Surrogate-model predictions

{"compound": "Cu2SnTe3(010) (Imm2) with a Hf3Si2(110) (P4/mbm) overlayer", "method": "surrogate r2SCAN+rVV10", "work of separation [J m⁻²]": 2.57}
{"compound": "Cmcm TaB(111) on C2/m SrBi2O4(100)", "method": "surrogate r2SCAN+rVV10", "remark": "this method failed a lab check: work of separation", "work of separation [J m⁻²]": 1.14}
{"compound": "Ag(111) (Fm-3m) with a LaGa2(0001) (P6/mmm) overlayer", "method": "surrogate r2SCAN+rVV10", "work of separation [J m⁻²]": 2.03}
{"compound": "Im-3m Mo(110) on I-4 ZnAl2Se4(001)", "method": "surrogate r2SCAN+rVV10", "remark": "this method failed a lab check: work of separation", "work of separation [J m⁻²]": 1.85}
{"compound": "CdS(110) (F-43m) with a Cu2CdSiTe4(110) (I-42m) overlayer", "method": "surrogate r2SCAN+rVV10", "work of separation [J m⁻²]": 0.73}
{"compound": "MgTe2(100) (Pa-3) with a ZrC(100) (Fm-3m) overlayer", "method": "surrogate r2SCAN+rVV10", "remark": "this method failed a lab check: work of separation", "work of separation [J m⁻²]": 0.65}
{"compound": "ZrPtGe(101) (Pnma) with a Cs(110) (Im-3m) overlayer", "method": "surrogate r2SCAN+rVV10", "work of separation [J m⁻²]": 1.04}
{"compound": "Pt(001) on GeO2(101) (rutile structure)", "method": "surrogate r2SCAN+rVV10", "remark": "this method failed a lab check: a work of adhesion's change between two substrates", "work of separation [J m⁻²]": 1.68}
{"compound": "BeSe(100) (F-43m) with a BaPd(010) (Cmcm) overlayer", "method": "surrogate r2SCAN+rVV10", "remark": "this method failed a lab check: work of separation", "work of separation [J m⁻²]": 1.3}
{"compound": "TmMg(100) (Pm-3m) with a CrB4(101) (Pnnm) overlayer", "method": "surrogate r2SCAN+rVV10", "work of separation [J m⁻²]": 3.99}
{"compound": "Mo3Te4(01-12) (R-3) with a ScAl3(110) (Pm-3m) overlayer", "method": "surrogate r2SCAN+rVV10", "work of separation [J m⁻²]": 1.28}
{"compound": "Zr2Si(101) (I4/mcm) with a Sn(100) (I4_1/amd) overlayer", "method": "surrogate r2SCAN+rVV10", "work of separation [J m⁻²]": 2.49}